ML-DFT (r2SCAN) predicts that Ag4Ga2InAlO8 (C2/m, no. 12) has a shear modulus of 44.3 GPa. ML-r2SCAN+rVV10 gives a-OH (atomic ratio O:H = 96:4, ρ = 3.220 g/cm³) (remark: a learned potential made the glass) a Young's modulus of 325 GPa. ML-r2SCAN+rVV10 predicts that a-Sn24.7Te5.9Zn4.2O65.3 (remark: a learned potential made the glass) has a density of 6.25 g/cm³. ML-r2SCAN+rVV10 with HSE06 band edges gives the Ni (001)–YAlO3 (010) interface an electron barrier of 4.04 eV. ML-DFT (r2SCAN) gives the Pt–Ca antisite pair in intermetallic CaPt2 (P6_3/mmc, no. 194) (charge: 0) an energy to exchange two nearby atoms of 3.45 eV. ML-r2SCAN+rVV10 predicts that Ta2MnGa3Co3S15 (P2_1/m, no. 11) has a shear modulus of 26.9 GPa. ML-DFT (r2SCAN) predicts that the molybdenum chromium platinum nitride Mo2CrPtN (P4/mmm, no. 123) has a shear modulus of 130 GPa. ML-r2SCAN+U gives BaLaSmCaO5 (Cmmm) a shear modulus of 51 GPa.